Estimates for ideal, clean interfaces

Formula & Method & Work of separation [J/m^2] \\
\hline
Zr$_{2}$Si (001) on an Al (111) substrate & ML-predicted r2SCAN+rVV10 & 3.49 \\